Task: estimate the ML-r2SCAN+rVV10 result for the Tl (0001)–SrF2 (111) interface (remark: this method failed a lab check).
Answer: W_sep 0.31 J/m^2